In place of calculations or measurements, all entries below give a machine-learned model's estimate of what the named method would yield. Some random noise has been added.

Checked the estimated HSE06 binding energy (neutral pair relative to its separate neutral parts, positive if bound) for an extra Zr atom between lattice sites adjacent to Sb occupying one Ge site in Ge and got 0.8 eV.
Going by estimated r2SCAN+rVV10, the work of separation for the interface between Au(111) and C40-type TaSi2(10-11) containing an amount of Mn equivalent to 1/3 ML (remark: this method has passed no lab check, and failed one on pairs that react) should be about 2.84 J/m2.
When NiSi(111) (MnP structure) covered first with 6.2 atoms of C per square nanometre and then with NiAl(110) (remark: this method has passed no lab check, and failed one on pairs that react) is treated with estimated r2SCAN+rVV10, the film-substrate work of separation (including relaxation, with the impurity remaining on the surface where it is more stable) is about 2.6 J/m2.
The segregation energy obtained with estimated r2SCAN for a single Li interstitial at the plane of contact between Ta5Si3 (relaxed from COD 1528331) and Si(111) (remark: an idealized interface) is -0.5 eV.
Note that the estimated r2SCAN interface segregation energy for S on a host lattice site at the interface that SiGe(001) forms with Ti3Sb (relaxed from COD 1531827) (remark: an idealized interface) is -3.3 eV.
With exchange and correlation described by estimated HSE06, the defect binding energy (pair and separate parts all uncharged, positive means bound) for bulk 2H-MoS2 containing a single Hf interstitial and a single Cl interstitial as nearest neighbours is 1.8 eV.
Our estimated HSE06 estimate of the pair binding energy for bixbyite Y2O3 containing the Na interstitial and the Ag_i defect as nearest neighbours (remark: all defects neutral) is 0.5 eV.
Our estimated r2SCAN estimate of the segregation energy (best interface site versus semiconductor bulk, negative values favour pile-up) for Ga on Si(001) with Ni at an interstitial site at the interface (remark: an idealized interface) is about -1.67 eV.
Modelling O at an interstitial site held at a complex of one vacancy and two Ga on adjoining lattice sites in Ge (Fd-3m) with estimated HSE06, one finds that the sequential binding energy (energy with which the preformed neutral cluster holds one further neutral interstitial) is 2.43 eV.
Note on the interface between Sn(100) and Ti-ended Mn5Si3-type Ti5Si3(0001) containing F at a coverage of 1.19 ML (remark: this method has passed no lab check, and failed one on pairs that react): relaxed work of separation (cost per unit area of detaching the film, with the impurity on the more favourable face) with estimated r2SCAN+rVV10 is 0.3 J/m2.
Q: What is the estimated r2SCAN+rVV10 work of adhesion (energy per area to part the interface into relaxed surfaces, leaving the impurity where the energy is lower) for Au(111) bonded to Co2Si-type Ni2Si(210) with Cl at an areal density of 3.2 nm^-2 in between (remark: this method has passed no lab check, and failed one on pairs that react)? A: 1.42 J/m².
Based on estimated HSE06, the neutral complex binding energy for Te substituting for F paired with an empty Ca lattice site at nearest-neighbour distance in fluorite CaF2 is estimated at 6.04 eV.
In estimated r2SCAN, the segregation energy per atom (most stable interface position minus a position inside the semiconductor) associated with one Na atom in an interstitial position sitting between the TiPt3 film and the Ge(001) surface (remark: an idealized interface) is about -1.0 eV.
For a single S atom replacing Si at the amorphous SrO/SiGe(001) interface (remark: an idealized interface; a learned potential made the glass), the estimated r2SCAN interface segregation energy (referenced to the dopant inside the semiconductor, negative if the best interface site attracts it) is about -1.19 eV.
Q: What is the estimated HSE06 defect binding energy (pair and separate parts all uncharged, positive means bound) for the nearest-neighbour pair of Li on the Si sublattice and Be on the Si sublattice in SiGe? A: about 0.9 eV.
[estimated r2SCAN] The relaxed separation work (lower of the values for leaving the impurity on the film or on the substrate) for In(101) on Mo-ended SrMoO3(001) (cubic perovskite structure) with 1.38 ML of B where the two meet (remark: not checked against measurements) is about 1.03 J/m².
System: the Ta_i defect attached to a vacancy decorated with four P on adjacent substitutional sites in Ge (Fd-3m); functional: estimated HSE06; interstitial trapping energy (energy before capture minus energy after, neutral charge states throughout): 3.30 eV.
In this work, the pair binding strength (energy by which the neutral pair lies below its separate neutral constituents) for an empty P lattice site as a nearest neighbour of the Pt-on-Ga substitution in zinc-blende GaP at the estimated HSE06 level is 1.70 eV.
